ML-hybrid DFT (HSE06) gives the (100) surface of BiTaO4 [Pnna] (from the bulk band edges) an ionization energy of 7.32 eV. ML-DFT (r2SCAN) gives trigonal H₁₈InIr₂K₆NaRu [P312, #149] a mean electron mass of 0.91 m_e. ML-r2SCAN+rVV10 predicts that tetragonal AsBaHf [P4/nmm, #129] has an estimated band gap of 0.00 eV. ML-r2SCAN+rVV10 predicts that Rb2ReBr5Cl [P-1] has a hole mass of 3.4 m_e.